Within ML-r²SCAN, YRhO3 (Cmcm) is found to have an elastic modulus c<sub>13</sub> of 130 GPa.

Within ML-r2SCAN+rVV10, Sr<sub>2</sub>BaGe<sub>3</sub>O<sub>9</sub> (No. 2) is found to have an elastic modulus c<sub>13</sub> of 45 GPa.

BiAlHf (No. 129) was studied in ML-r²SCAN, where its elastic modulus c<sub>13</sub> equals 37 GPa.

Within ML-r²SCAN, Dy3Ge2O6I5 (C2/m) is found to have an elastic modulus c<sub>13</sub> of 14 GPa.

Within ML-r2SCAN and HSE06, AgGdMgWO6 (P21) is found to have an elastic modulus c<sub>13</sub> of 102 GPa.

Fe<sub>2</sub>Nb<sub>3</sub>B<sub>6</sub> (No. 65) was studied in ML-r²SCAN, where its elastic modulus c<sub>13</sub> equals 145 GPa.

WFe<sub>8</sub> (No. 139) was studied in ML-r²SCAN, where its elastic modulus c<sub>13</sub> equals 156 GPa.

Within ML-r²SCAN, TcMoC<sub>2</sub> (No. 62) is found to have an elastic modulus c<sub>13</sub> of 208 GPa.

ScZn<sub>2</sub>TiLa<sub>4</sub> (No. 166) was studied in ML-r²SCAN, where its elastic modulus c<sub>13</sub> equals 24 GPa.

Ba18Li2Mg29Ge3 (P2/m) was studied in ML-r²SCAN, where its elastic modulus c<sub>13</sub> equals 11 GPa.

Within ML-r2SCAN+rVV10, C10H9InN3O6PV (P-1) is found to have an elastic modulus c<sub>13</sub> of 16 GPa.

In<sub>2</sub>Ni<sub>4</sub>YLa (No. 187) was studied in ML-r²SCAN, where its elastic modulus c<sub>13</sub> equals 57 GPa.

Within ML-r²SCAN, RuNbZr (No. 156) is found to have an elastic modulus c<sub>13</sub> of 125 GPa.

Within ML-r²SCAN, Sn<sub>5</sub>P<sub>3</sub>O<sub>12</sub>Cl (No. 176) is found to have an elastic modulus c<sub>13</sub> of 18 GPa.

Zn<sub>7</sub>MgSi<sub>8</sub>P<sub>8</sub> (No. 65) was studied in ML-r2SCAN+rVV10, where its elastic modulus c<sub>13</sub> equals 42 GPa.

Within ML-r²SCAN, InMnMg<sub>5</sub>PN<sub>7</sub> (No. 4) is found to have an elastic modulus c<sub>13</sub> of 86 GPa.

Within ML-r²SCAN, Ga<sub>2</sub>Au<sub>5</sub>V (No. 173) is found to have an elastic modulus c<sub>13</sub> of 103 GPa.

Within ML-r²SCAN, FeTbN<sub>2</sub> (No. 38) is found to have an elastic modulus c<sub>13</sub> of 88 GPa.

Ge<sub>5</sub>H<sub>16</sub>N<sub>2</sub>O<sub>11</sub>S<sub>2</sub>U (No. 2) was studied in ML-r2SCAN+rVV10, where its elastic modulus c<sub>13</sub> equals 16 GPa.

Within ML-r²SCAN, Ag<sub>4</sub>Mg<sub>2</sub>La<sub>3</sub> (No. 12) is found to have an elastic modulus c<sub>13</sub> of 37 GPa.

BaPtZn11 (P43) was studied in ML-r²SCAN, where its elastic modulus c<sub>13</sub> equals 55 GPa.

Within ML-r2SCAN+rVV10, Sr<sub>6</sub>BiSb<sub>2</sub>Ga (No. 14) is found to have an elastic modulus c<sub>13</sub> of 18 GPa.

WMo<sub>2</sub>Se<sub>12</sub>S<sub>3</sub> (No. 75) was studied in ML-r2SCAN+U, where its elastic modulus c<sub>13</sub> equals 10 GPa.

Within ML-r²SCAN, Ir<sub>3</sub>RhY<sub>2</sub>Si<sub>4</sub> (No. 115) is found to have an elastic modulus c<sub>13</sub> of 142 GPa.